Within ML-r²SCAN, In2(HfO3)3 [Pnma] is found to have an electronic dielectric constant of 4.7.